Estimated by a model fitted to DFT

[estimated HSE06] monoclinic ZrO2 in P21/c, V_O-C_i complex: complex binding energy, v_O(+2) + C_i(-2) → v_O–C_i(0) = 3.17 eV
[surrogate HSE06] 4H-SiC in P63mc, Sc substituting for C and substitutional C on the Si site on neighbouring sites (remark: shallow levels aren't counted): position of the +1/0 level above the VBM = 1.21 eV
[ML-estimated HSE06] B1 MgO, Br_O-Mn_i pair: association energy for Br_O(+1) + Mn_i(+4) → Br_O–Mn_i(+5) = -1.42 eV
[ML-predicted HSE06] α-Al2O3, Cd_Al bound to a nearest-neighbour Al vacancy with charge -4: migration barrier = 2.42 eV